Estimates, from a fitted model

Columns: ML-estimated band gap [eV]; ML-estimated melting point T_m [K]; ML-estimated bulk modulus [GPa]
CsSn0.16Ge0.84Br3 2.4 691 14.2
Cu3NbS3.83Se0.17 2.5 1405 43.5
ScTlO3 3.0 1826 168
InH3P0.2I1.8O8 4.0 716 32.8
LaSbS3 1.7 1255 46.3
ZrTe2Br12 2.4 527 10.5
Li1.001Sr0.998Ce0.001PO4 7.8 1572 74
AuGa2S4Cl 2.2 944 33.7